formula; symmetry; case; functional; migration energy [eV]
orthorhombic BiGdS₃; Pnma; diffusion of interstitial Bi, ion charge: 1, path: the easiest; ML-HSE06 on a learned potential's paths; 0.66
monoclinic Ga₄O₇Zn; C2/c; Zn vacancy diffusion, ion charge: 2, path: the easiest; ML-HSE06 on a learned potential's paths; 2.25
triclinic Cu₄FeIrNi; P1; diffusion of interstitial Cu, path: the easiest; ML-r²SCAN on a learned potential's paths; 0.25
tetragonal HfLi₂MnO₄; I-4m2; diffusion of interstitial Li, ion charge: 1, path: the easiest; ML-r²SCAN on a learned potential's paths; 0.37
rhombohedral Ag₃PoSe₃Ta; R3m; diffusion of interstitial Ag, ion charge: 1, path: the easiest; ML-HSE06 on a learned potential's paths; 0.16
rhombohedral As₂GeS₄; R-3m; Ge vacancy diffusion, ion charge: 2, path: the easiest; ML-r²SCAN+rVV10 on a learned potential's paths; 1.27
hexagonal Cl₅V₆; P6₃/mmc; diffusion of interstitial vanadium, path: the easiest; ML-r²SCAN on a learned potential's paths; 1.11
hexagonal AsPtY; P6₃/mmc; Pt vacancy diffusion, path: the easiest; ML-r²SCAN on a learned potential's paths; 1.50
hexagonal O₉SrTi₄; P-6c2; diffusion of interstitial Sr, ion charge: 2, path: the easiest; ML-HSE06 on a learned potential's paths; 2.66
Sr2Gd5O9; P4/mmm; O migration by the interstitial mechanism, path: the easiest; ML-r²SCAN on a learned potential's paths; 0.87
Ba4Mn3O10; Cmce; Ba migration by the vacancy mechanism, charge: 2, path: the easiest; ML-r²SCAN+U on a learned potential's paths; 2.03
orthorhombic OSb₂Sc₃; Immm; Sc vacancy diffusion, path: the easiest; ML-r²SCAN+rVV10 on a learned potential's paths; 1.52
cubic Au₂BaBi₄; Fd-3m; Ba vacancy diffusion, ion charge: 2, path: the easiest; ML-r²SCAN on a learned potential's paths; 1.58
rhombohedral Cu₃Se₃TaTe; R3m; Cu vacancy diffusion, ion charge: 1, path: the easiest; ML-r²SCAN on a learned potential's paths; 1.04
Mn2Lu2O7; Fd-3m; Lu migration by the vacancy mechanism, charge: 3, path: the easiest; ML-r²SCAN+U on a learned potential's paths; 2.72
cubic Al₄As₇In₃MgTe; P-43m; diffusion of interstitial Al, ion charge: 3, path: the easiest; ML-HSE06 on a learned potential's paths; 1.25
monoclinic Hg₅S₈Se₁₂Zn₁₅; C2/c; Zn vacancy diffusion, ion charge: 2, path: the easiest; ML-HSE06 on a learned potential's paths; 1.18
tetragonal AlGaP₂; P-4m2; diffusion of interstitial Al, ion charge: 3, path: the easiest; ML-HSE06 on a learned potential's paths; 1.29
Sr2Pd2Al; Fdd2; Pd migration by the interstitial mechanism, path: the easiest; ML-r²SCAN on a learned potential's paths; 0.52
As14P2Se5O35; C2; O migration by the vacancy mechanism, charge: -2, path: the easiest; ML-r²SCAN on a learned potential's paths; 0.73
orthorhombic C₃H₅KN₂O₅; Pnnm; diffusion of interstitial K, ion charge: 2, path: the easiest; ML-r²SCAN on a learned potential's paths; 0.52
Mg2SnO4; P4122; Mg migration by the vacancy mechanism, charge: 2, path: the easiest; ML-HSE06 on a learned potential's paths; 0.77
hexagonal Al₇Ga₅O₁₆; P6₃/mmc; Al vacancy diffusion, ion charge: 2, path: the easiest; ML-HSE06 on a learned potential's paths; 1.86
tetragonal Ag₅Mg₄Sn; P4/mmm; Ag vacancy diffusion, path: the easiest; ML-r²SCAN on a learned potential's paths; 0.57